Estimated by a model fitted to DFT

According to ML-DFT-HSE06, a defect pair of As incorporated on the C sublattice and vanadium incorporated on the Si sublattice in 4H-SiC [P63mc] (remark: shallow levels aren't counted) has a (2+/+) charge transition level above the VBM of 0.66 eV.